Crystal; Method; Interface energy [J/m²]
HfRh3/GaAs(100) metal-semiconductor junction; ML-r2SCAN meta-GGA; 0.38
Sc3In/InAlP2(001) metal-semiconductor junction; ML-r2SCAN meta-GGA; -1.44
NbB2/BAs(001) metal-semiconductor junction; ML-r2SCAN meta-GGA; 1.72
Zr2Ag/diamond(110) metal-semiconductor junction; ML-r2SCAN meta-GGA; 2.58
Zr2Ga/CdS(0001) metal-semiconductor junction; ML-r2SCAN meta-GGA; -1.16
ZrGe/4H-SiC(0001) metal-semiconductor junction; ML-r2SCAN meta-GGA; 1.98
TiAl2/BP(110) metal-semiconductor junction; ML-r2SCAN meta-GGA; 1.51
WIr3 on N-terminated diamond(001); ML-r2SCAN meta-GGA; 4.52